1. monolayer Bi2Te3 on HfSiS: ML-r2SCAN+rVV10 with HSE06 band edges (remark: this method failed a lab check) electron Schottky barrier -0.31 eV
2. interface of GaSb0.5As0.5 with In0.6875Al0.25Ga0.0625As0.9375P0.0625 (substrate: InP(001)): ML-HSE06+SOC (remark: this method failed a lab check) conduction-band edge of In0.6875Al0.25Ga0.0625As0.9375P0.0625 above that of GaAs0.5Sb0.5 -0.27 eV